| compound | symmetry | functional | smallest principal Drude plasma energy ħω_p [eV] |
|---|---|---|---|
| rhombohedral Sr3Ni7Sn2 | R-3m | ML-r2SCAN | 2.1 |